PbO [Pca21], interstitial Pb, in the growth that favours it most | ML-r2SCAN+rVV10 with HSE06 band edges (remark: further charges may be stable) | formation energy with Fermi level in mid gap 2.81 eV
BaYInO4 [Pca21] | ML-HSE06 (remark: without LO-TO splitting) | highest zone-center phonon frequency 638 cm-1
β-Al1.5In0.25Ga0.25O3/β-Al0.5In0.5GaO3 heterojunction, strained to β-AlInS3 (−201) | an ML model of a dielectric-dependent hybrid+SOC (remark: this method failed a lab check) | hole barrier from the first layer into the second -0.61 eV
Rb2PtCl4 [Pc] | ML-r2SCAN | electronic permittivity by r2SCAN 2.76